# Estimates from a network trained on simulations for materials that may not exist (not simulated directly)

With an ML model of a dielectric-dependent hybrid with spin–orbit coupling, we obtain for a CaSnO3/BaHf0.5Ti0.5O3 heterostructure, pseudomorphic on LaScO3(001) (remark: this method failed a lab check) a valence band offset Ev(CaSnO3) − Ev(BaHf0.5Ti0.5O3) of -0.62 eV.
Calculations on a KTa0.25Nb0.75O3/LaGa0.25Sc0.75O3 heterostructure, pseudomorphic on SrTiO3(001) with an ML model of a dielectric-dependent hybrid with spin–orbit coupling (remark: this method failed a lab check) yield a valence band offset Ev(KTa0.25Nb0.75O3) − Ev(LaGa0.25Sc0.75O3) of -0.13 eV.
With an ML model of a dielectric-dependent hybrid with spin–orbit coupling, we obtain for a β-(Al0.25Ga0.75)2O3/β-Al0.5In0.5GaO3 heterostructure, pseudomorphic on β-Al0.5Ga1.5O3(010) (remark: this method failed a lab check) a valence band offset Ev(β-Al0.5Ga1.5O3) − Ev(β-Al0.5In0.5GaO3) of -0.19 eV.
With an ML model of a dielectric-dependent hybrid with spin–orbit coupling, we obtain for a β-AlIn0.5Ga0.5O3/β-Y2O3 heterostructure, pseudomorphic on β-Ga2O3(001) (remark: this method failed a lab check) a valence band offset Ev(β-AlIn0.5Ga0.5O3) − Ev(β-Y2O3) of 0.03 eV.